Sr3Mg3Co2Br16 in I222 | ML-HSE06 | estimated electronic band gap: 4.02 eV
CaCdTe2 in P-42_1m | ML-HSE06 | estimated electronic band gap: 1.89 eV
CsLiPb2Br6 in P1 | ML-HSE06 | estimated electronic band gap: 3.31 eV
LaY2RhIr2Ge3 in Amm2 | ML-HSE06 | estimated electronic band gap: 0.00 eV
SrCaIn2Cu10O10 in P31c | ML-DD-r2SCANH with spin-orbit coupling | estimated electronic band gap: 2.08 eV
Ni2Sn3O8 in P6_3mc | an ML model of an optimally tuned hybrid with spin-orbit coupling | estimated electronic band gap: 3.42 eV
BaSr2RuO5 in Immm | ML-HSE06 | estimated electronic band gap: 0.29 eV
La4Pd4Se11 in P4/n | ML-HSE06 | estimated electronic band gap: 0.87 eV
NH4ScP2O7 in P2_1/c | ML-HSE06 | estimated electronic band gap: 6.99 eV
RhTe2 in Pbca | ML-G0W0 with spin-orbit coupling | estimated electronic band gap: 0.52 eV
AgFeTiS4 in Cm | ML-HSE06 | estimated electronic band gap: 0.69 eV
K3Pb2US6 in C2/m | an ML model of an optimally tuned hybrid with spin-orbit coupling | estimated electronic band gap: 2.55 eV
C16H12CdN6O4 in C2/c | ML-DD-RSH-CAM with spin-orbit coupling | estimated electronic band gap: 5.61 eV
SrMgTe2 in R-3m | ML-DD-r2SCANH with spin-orbit coupling | estimated electronic band gap: 2.59 eV
Fr2NaScBr6 in Fm-3m | ML-HSE06 | estimated electronic band gap: 4.52 eV
Rb3Mn2S6 in I4/mmm | ML-HSE06 | estimated electronic band gap: 0.00 eV
HfTeS4 in C2/m | ML-HSE06 | estimated electronic band gap: 1.41 eV
K2Sr3Ga4Ge2O14 in Pmm2 | ML-HSE06 | estimated electronic band gap: 4.68 eV
PbCd2TiO6 in R3 | ML-HSE06 | estimated electronic band gap: 2.54 eV
PbPr31O32Se8Y16 in Pmm2 | ML-HSE06 (remark: 4f levels left out) | estimated electronic band gap: 0.00 eV
EuHf3Ge3Te6 in P6_222 | ML-HSE06 | estimated electronic band gap: 0.06 eV
Tb4MgBeTe4Se4 in Fd-3m | ML-HSE06 (remark: 4f levels left out) | estimated electronic band gap: 1.26 eV
LuOsSe4 in P2_1/c | ML-HSE06 | estimated electronic band gap: 0.70 eV
BiCuIrO5 in Cc | ML-HSE06 | estimated electronic band gap: 0.31 eV
La2Yb2Zr5ZnTe9 in Pm | ML-HSE06 | estimated electronic band gap: 0.00 eV
Mg11Cu3Ag3Ir in Cmcm | ML-HSE06 | estimated electronic band gap: 0.00 eV
Sc3AlN4 in Cmmm | ML-HSE06 | estimated electronic band gap: 1.29 eV
Li2AcAlS4 in Ama2 | ML-HSE06 | estimated electronic band gap: 3.68 eV
CaSnSe3 in R-3 | ML-HSE06 | estimated electronic band gap: 1.63 eV
SrBe2As2 in P-3m1 | ML-G0W0 with spin-orbit coupling | estimated electronic band gap: 1.32 eV
Ir16F8Br2Cu2N4O2 in P-1 | ML-HSE06 | estimated electronic band gap: 0.00 eV
La4Zn2Si2BiSb6 in I-4m2 | ML-HSE06 | estimated electronic band gap: 0.00 eV